Within ML-r2SCAN+rVV10, tetragonal tungsten monoboride (001) on top of tetragonal strontium disulfide (001) is found to have an interface dipole of -0.93 eV.
Within ML-r2SCAN with HSE06 band edges, WN on Si(110), with segregated B (remark: this method failed a lab check) is found to have a hole barrier of 0.59 eV.